Machine-learning estimates, not calculations

Formula & Method & Remark & W$_{sep}$ [J/m2] \\
\hline
rhombohedral Bi (01$\bar{1}$2) grown on tetragonal W$_5$Si$_3$ (110) & ML-r2SCAN+rVV10 & - & 2.2 \\
α-Ga (111) grown on tetragonal Sr$_2$Nb$_5$O$_9$ (001) & ML-r2SCAN+rVV10 & - & 1.08 \\
tetragonal NbP (001) grown on skutterudite IrAs$_3$ (110) & ML-r2SCAN+rVV10 & this method failed a lab check: work of separation & 3.4 \\
hexagonal NbAu$_2$ (11$\bar{2}$0) grown on tetragonal BaSrTi$_2$O$_6$ (100) [perovskite (110)] & ML-r2SCAN+rVV10 & this method failed a lab check: work of separation & 1.46 \\
Pt$_3$Sn (111) deposited on Ta$_2$Si (101) (CuAl2 type) & ML-r2SCAN+rVV10 & this method has passed no lab check, and failed one on pairs that react & 3.95 \\
cubic Laves phase PrPt$_2$ (100) grown on cubic SnF$_3$ (100) & ML-r2SCAN+rVV10 & this method failed a lab check: work of separation & 2.69 \\
rhombohedral PdCoO$_2$ (01$\bar{1}$2) grown on marcasite-type CuSe$_2$ (001) & ML-r2SCAN+rVV10 & - & 1.3 \\
L12 ScRh$_3$ (111) grown on cubic Na$_2$Se (111) & ML-r2SCAN+rVV10 & this method failed a lab check: work of separation & 0.71 \\
tetragonal Nb$_5$Se$_4$ (100) grown on hexagonal BaAg$_5$ (11$\bar{2}$1) & ML-r2SCAN+rVV10 & - & 0.9 \\
Fm-3m PbSe(110) on P4mm BaTiO3(210) & ML-r2SCAN+rVV10 & - & 0.87 \\
β′-TaRu (110) grown on wurtzite CuI (10$\bar{1}$0) & ML-r2SCAN+rVV10 & this method failed a lab check: work of separation & 2.13 \\
cubic RuAl (110) grown on cubic ScAl$_3$ (100) & ML-r2SCAN+rVV10 & - & 4.01 \\